Estimates, from a fitted model

Sr3Co2S6 (R-3c), ML-estimated lattice constant a: 8.93 Å (RT)

Working with tetragonal BaKFeF6 (barium potassium iron fluoride) (space group P4_2/mnm)? Remember its ML-estimated lattice constant a is 0.652 nm.

Actually the ML-estimated a lattice parameter of Ir0.6Mo3.4 (space group Pm-3n) is 4.166 Å.

Moreover, tetragonal Hf3Ge0.92Si0.08O8 (I-42m) has an ML-estimated a lattice parameter of 4.826 Å.